Machine-learning estimates, not calculations

1. tetragonal Cr5B3 (001)/hexagonal PtSb (10-10): ML-r2SCAN+rVV10 work of separation 3.3 J/m²
2. tetragonal YPO4 (100)/hexagonal MoSe2 (0001): ML-r2SCAN+rVV10 work of separation 0.4 J/m²
3. tetragonal Fe2B (001)/orthorhombic CaBr2 (010): ML-r2SCAN+rVV10 (remark: this method failed a lab check: work of separation) work of separation 0.7 J/m²
4. cubic Nb3Ge (110)/cubic CdTe (110): ML-r2SCAN+rVV10 (remark: this method failed a lab check: work of separation) work of separation 1.9 J/m²
5. hexagonal WN (10-10)/cubic Pd13Te3 (100): ML-r2SCAN+rVV10 work of separation 1.8 J/m²
6. orthorhombic CaTi2O4 (001)/zinc-blende AgI (110): ML-r2SCAN+rVV10 (remark: this method failed a lab check: work of separation) work of separation 0.8 J/m²
7. Pmmn CuTe(001) on P4/mmm NbIr(101): ML-r2SCAN+rVV10 work of separation 1.4 J/m²
8. cubic HfN (100)/cubic CaTe (100): ML-r2SCAN+rVV10 (remark: this method failed a lab check: work of separation) work of separation 0.7 J/m²
9. cubic Laves phase MgCu2 (100)/orthorhombic BeSiN2 (010): ML-r2SCAN+rVV10 (remark: this method failed a lab check: work of separation) work of separation 2.3 J/m²
10. orthorhombic ScAlN2 (010) [wurtzite (10-10)]/cubic ZnSe (110): ML-r2SCAN+rVV10 work of separation 1 J/m²
11. rhombohedral HgIn (10-14)/hexagonal Nb2GaC (0001): ML-r2SCAN+rVV10 work of separation 2.9 J/m²
12. P41212 Ti5Si4(001) on P-31m Li2ZrF6(10-10): ML-r2SCAN+rVV10 (remark: this method failed a lab check: work of separation) work of separation 0.9 J/m²
13. Cmce CoGe2(201) on Pnma LaGaO3(100): ML-r2SCAN+rVV10 (remark: this method failed a lab check: work of separation) work of separation 0.9 J/m²
14. body-centered cubic W (110)/Chevrel-phase Mo3Te4 (10-11): ML-r2SCAN+rVV10 work of separation 2.1 J/m²
15. hexagonal Ti2GaC (0001)/trigonal SrMg2N2 (0001): ML-r2SCAN+rVV10 (remark: this method failed a lab check: work of separation) work of separation 1.4 J/m²
16. orthorhombic Ba2ZnAs2 (010)/orthorhombic Ag2SiO3 (001): ML-r2SCAN+rVV10 work of separation 1.9 J/m²
17. Cd (0001) bonded to cubic perovskite-type KMgF3 (110): ML-r2SCAN+rVV10 (remark: this method failed a lab check: a work of adhesion's change between two substrates) work of separation 0.4 J/m²
18. tetragonal Hf3Si2 (110)/rhombohedral GeSb2Te4 (0001): ML-r2SCAN+rVV10 (remark: this method failed a lab check: work of separation) work of separation 2.5 J/m²
19. hexagonal NbSi2 (10-11)/triclinic CaGe2O5 (010): ML-r2SCAN+rVV10 (remark: this method failed a lab check: work of separation) work of separation 1 J/m²
20. monoclinic BaTi2O5 (10-1)/orthorhombic SrZrO3 (001): ML-r2SCAN+rVV10 work of separation 2.2 J/m²
21. L12 ScRh3 (111)/hexagonal Zn (0001): ML-r2SCAN+rVV10 work of separation 3 J/m²
22. face-centered cubic Al (111)/orthorhombic K2SO4 (100): ML-r2SCAN+rVV10 (remark: this method failed a lab check: work of separation) work of separation 0.3 J/m²
23. Fm-3m KI(100) on P21/c TaON(100): ML-r2SCAN+rVV10 work of separation 0.6 J/m²
24. Hf (0001) bonded to rock salt-type TaC (110): ML-r2SCAN+rVV10 (remark: this method has passed no lab check, and failed one on pairs that react) work of separation 5.2 J/m²
25. fluorite-type PtIn2 (110)/hexagonal PtSn (10-11): ML-r2SCAN+rVV10 work of separation 2.2 J/m²
26. cubic LaSn3 (110)/trigonal AgScSe2 (10-10): ML-r2SCAN+rVV10 (remark: this method failed a lab check: work of separation) work of separation 1.2 J/m²
27. cubic V3Si (111)/orthorhombic InGaN2 (110) [wurtzite (10-10)]: ML-r2SCAN+rVV10 (remark: this method failed a lab check: work of separation) work of separation 3.5 J/m²
28. Cmce FeSi2(010) on C2/c Y2SiO5(11-1): ML-r2SCAN+rVV10 work of separation 1.3 J/m²
29. half-Heusler LiAlGe (110)/monoclinic HfZrO4 (001) [ferroelectric hafnia (100)]: ML-r2SCAN+rVV10 work of separation 1.3 J/m²
30. Pm-3m HfRu(110) on P21/m ZrS3(001): ML-r2SCAN+rVV10 (remark: this method failed a lab check: work of separation) work of separation 2.2 J/m²
31. cubic Ir (111)/rhombohedral KNdTe2 (10-14): ML-r2SCAN+rVV10 (remark: this method failed a lab check: work of separation) work of separation 1.6 J/m²
32. tetragonal V3B2 (100)/face-centered cubic Au (100): ML-r2SCAN+rVV10 work of separation 4 J/m²